Estimates from a network trained on simulations for possibly hypothetical materials (not calculations):

Y5Ge3/InGaP2(110) interface
functional: ML-r²SCAN with HSE06 band edges
remark: this method failed a lab check
n-type SBH: 0.69 eV

Ta4Be2NiRh6Au (P-3m1)
functional: ML-r2SCAN
plasma energy ħω_p: 2.93 eV

Fm-3m KBr(100) on R-3c RhF3(10-14)
functional: ML-r²SCAN+rVV10 with HSE06 band edges
hole barrier from KBr into RhF3: -0.62 eV

Cu1 Li1 Mo2 N4 (R-3m, rhombohedral)
functional: ML-r²SCAN+rVV10
shear modulus: 87 GPa